Task: estimate the ML-HSE06 with spin–orbit coupling result for the In$_{0.6875}$Ga$_{0.3125}$As$_{0.625}$Sb$_{0.375}$/In$_{0.0625}$Al$_{0.9375}$As$_{0.5625}$Sb$_{0.4375}$ heterojunction, coherently strained to (110)-oriented InP (remark: this method failed a lab check).
Answer: hole barrier from the first layer into the second 0.61 eV

Q: What does ML-HSE06 with spin–orbit coupling give for the In$_{0.1875}$Al$_{0.8125}$As$_{0.125}$Sb$_{0.875}$/In$_{0.875}$Al$_{0.125}$As heterojunction, coherently strained to (001)-oriented ZnTe (remark: this method failed a lab check)?
A: The hole barrier from the first layer into the second is 0.37 eV.

Task: estimate the ML-HSE06 with spin–orbit coupling result for the Al$_{0.875}$Ga$_{0.125}$As$_{0.0625}$Sb$_{0.9375}$/In$_{0.0625}$Al$_{0.4375}$Ga$_{0.5}$As$_{0.25}$Sb$_{0.75}$ heterojunction, coherently strained to (001)-oriented GaSb (remark: this method failed a lab check).
Answer: hole barrier from the first layer into the second -0.15 eV

Task: estimate the ML-HSE06 with spin–orbit coupling result for GaAs0.5P0.5/Al0.75Ga0.25As0.125P0.875 on GaAs(001) (remark: this method failed a lab check).
Answer: hole barrier from the first layer into the second 0.55 eV

Q: What does ML-HSE06 with spin–orbit coupling give for the Al$_{0.9375}$Ga$_{0.0625}$As$_{0.5625}$P$_{0.4375}$/Si$_{0.46875}$Ge$_{0.53125}$ heterojunction, coherently strained to (001)-oriented Si$_{0.8125}$Ge$_{0.1875}$ (remark: this method failed a lab check)?
A: The hole barrier from the first layer into the second is -0.89 eV.

Q: What does ML-HSE06 with spin–orbit coupling give for the AlAs$_{0.1875}$P$_{0.8125}$/Al$_{0.8125}$Ga$_{0.1875}$P heterojunction, coherently strained to (001)-oriented In$_{0.25}$Ga$_{0.75}$As (remark: this method failed a lab check)?
A: The hole barrier from the first layer into the second is -0.05 eV.

Q: What does ML-HSE06 with spin–orbit coupling give for the AlSb/Al$_{0.5625}$Ga$_{0.4375}$Sb heterojunction, coherently strained to (110)-oriented InAs (remark: this method failed a lab check)?
A: The hole barrier from the first layer into the second is -0.19 eV.

Q: What does ML-HSE06 with spin–orbit coupling give for the AlAs/In$_{0.5}$Al$_{0.5}$As$_{0.375}$P$_{0.625}$ heterojunction, coherently strained to (110)-oriented Al$_{0.75}$Ga$_{0.25}$P (remark: this method failed a lab check)?
A: The hole barrier from the first layer into the second is -0.10 eV.

Task: estimate the ML-HSE06 with spin–orbit coupling result for the AlP/In$_{0.25}$Al$_{0.75}$As heterojunction, coherently strained to (001)-oriented GaAs (remark: this method failed a lab check).
Answer: hole barrier from the first layer into the second -0.60 eV

Task: estimate the ML-HSE06 with spin–orbit coupling result for the AlAs$_{0.125}$Sb$_{0.875}$/In$_{0.375}$Al$_{0.625}$As$_{0.5}$Sb$_{0.5}$ heterojunction, coherently strained to (001)-oriented GaSb (remark: this method failed a lab check).
Answer: hole barrier from the first layer into the second 0.04 eV

Q: What does ML-HSE06 with spin–orbit coupling give for the Al$_{0.25}$Ga$_{0.75}$As$_{0.5}$P$_{0.5}$/Al$_{0.25}$Ga$_{0.75}$As$_{0.75}$Sb$_{0.25}$ heterojunction, coherently strained to (001)-oriented In$_{0.125}$Al$_{0.875}$Sb (remark: this method failed a lab check)?
A: The hole barrier from the first layer into the second is -0.17 eV.

Q: What does ML-HSE06 with spin–orbit coupling give for the In$_{0.1875}$Al$_{0.125}$Ga$_{0.6875}$As/GaAs$_{0.9375}$P$_{0.0625}$ heterojunction, coherently strained to (110)-oriented AlAs$_{0.75}$P$_{0.25}$ (remark: this method failed a lab check)?
A: The hole barrier from the first layer into the second is 0.08 eV.

Task: estimate the ML-HSE06 with spin–orbit coupling result for the In$_{0.25}$Al$_{0.75}$N/In$_{0.0625}$Al$_{0.9375}$N heterojunction, coherently strained to (10−10)-oriented Al$_{0.4375}$Ga$_{0.5625}$N (remark: this method failed a lab check).
Answer: hole barrier from the first layer into the second 0.46 eV

Task: estimate the ML-HSE06 with spin–orbit coupling result for the Al$_{0.1875}$Ga$_{0.8125}$N/Mg$_{0.0625}$Zn$_{0.9375}$O heterojunction, coherently strained to (0001)-oriented In$_{0.1875}$Al$_{0.8125}$N (remark: this method failed a lab check).
Answer: hole barrier from the first layer into the second -0.19 eV

Task: estimate the ML-HSE06 with spin–orbit coupling result for the Zn$_{0.9375}$Mg$_{0.0625}$Se/GaAs heterojunction, coherently strained to (001)-oriented Al$_{0.625}$Ga$_{0.375}$As (remark: this method failed a lab check).
Answer: hole barrier from the first layer into the second -0.96 eV

Q: What does ML-HSE06 with spin–orbit coupling give for the In$_{0.8125}$Al$_{0.1875}$P$_{0.8125}$Sb$_{0.1875}$/InAs$_{0.625}$P$_{0.375}$ heterojunction, coherently strained to (001)-oriented GaSb (remark: this method failed a lab check)?
A: The hole barrier from the first layer into the second is 0.06 eV.

Q: What does ML-HSE06 with spin–orbit coupling give for the AlAs$_{0.4375}$P$_{0.5625}$/In$_{0.25}$Al$_{0.75}$P heterojunction, coherently strained to (001)-oriented GaAs (remark: this method failed a lab check)?
A: The hole barrier from the first layer into the second is 0.09 eV.

Q: What does ML-HSE06 with spin–orbit coupling give for the GaP/Zn$_{0.4375}$Cd$_{0.5625}$S heterojunction, coherently strained to (001)-oriented GaAs (remark: this method failed a lab check)?
A: The hole barrier from the first layer into the second is 1.13 eV.

Task: estimate the ML-HSE06 with spin–orbit coupling result for the In$_{0.25}$Al$_{0.75}$P/GaP heterojunction, coherently strained to (001)-oriented GaAs (remark: this method failed a lab check).
Answer: hole barrier from the first layer into the second -0.53 eV

Q: What does ML-HSE06 with spin–orbit coupling give for the In$_{0.3125}$Ga$_{0.6875}$As/In$_{0.25}$Al$_{0.75}$As$_{0.6875}$Sb$_{0.3125}$ heterojunction, coherently strained to (001)-oriented GaAs (remark: this method failed a lab check)?
A: The hole barrier from the first layer into the second is -0.13 eV.

Q: What does ML-HSE06 with spin–orbit coupling give for the In$_{0.1875}$Al$_{0.625}$Ga$_{0.1875}$As$_{0.375}$P$_{0.625}$/In$_{0.9375}$Al$_{0.0625}$P heterojunction, coherently strained to (001)-oriented In$_{0.1875}$Al$_{0.8125}$P (remark: this method failed a lab check)?
A: The hole barrier from the first layer into the second is -0.29 eV.

Task: estimate the ML-HSE06 with spin–orbit coupling result for the In$_{0.1875}$Al$_{0.625}$Ga$_{0.1875}$As/Al$_{0.3125}$Ga$_{0.6875}$P heterojunction, coherently strained to (110)-oriented GaAs (remark: this method failed a lab check).
Answer: hole barrier from the first layer into the second 0.27 eV

Task: estimate the ML-HSE06 with spin–orbit coupling result for the In$_{0.6875}$Al$_{0.3125}$As$_{0.8125}$P$_{0.1875}$/In$_{0.4375}$Al$_{0.5625}$As heterojunction, coherently strained to (001)-oriented ZnSe (remark: this method failed a lab check).
Answer: hole barrier from the first layer into the second 0.13 eV

Q: What does ML-HSE06 with spin–orbit coupling give for the In$_{0.5625}$Al$_{0.4375}$P/In$_{0.3125}$Al$_{0.625}$Ga$_{0.0625}$As heterojunction, coherently strained to (001)-oriented GaAs (remark: this method failed a lab check)?
A: The hole barrier from the first layer into the second is -0.50 eV.